Pd impurity in Au at T = 700 K
functional: ML-DFT (r2SCAN)
free energy of grain boundary segregation: -0.06 eV

Si0.84Al0.16Ox glass
functional: an ML model of a learned potential
ρ: 2.24 g/cm³